Surrogate-model predictions

[ML-hybrid DFT (HSE06)] monoclinic hafnia, Se–Sn complex (SeO–SnHf) (remark: shallow levels aren't counted): transition level above valence band (+2/0) = 1.71 eV
[ML-predicted hybrid DFT (HSE06)] corundum (aluminum oxide), Te–Cr complex (Te_O–Cr_i) (remark: shallow levels aren't counted): transition level above valence band (+6/+5) = 0.09 eV
[ML-predicted hybrid DFT (HSE06)] 4H-silicon carbide [P6_3mc, hexagonal], Al–Na complex (AlC–NaC): binding energy (positive if they attract) (Al_C(0) + Na_C(+2) → Al_C–Na_C(+2)) = 1.69 eV